The ML-estimated fundamental gap of Li₂N₅Ni is 2.70 electron-volts (room temperature).
Similarly, the ML-estimated static dielectric constant of SmYO3 (space group Pnma) is 24.1.